## Rb3Sb2Cl9 [P-3m1, trigonal]
ML-r2SCAN and r2SCAN+rVV10 results
static dielectric constant ε0: 13.1

## BaBeO2 [Pna21, orthorhombic]
ML-HSE06, on the structure from r2SCAN results
ion-clamped dielectric constant from the HSE06 hybrid functional: 3.41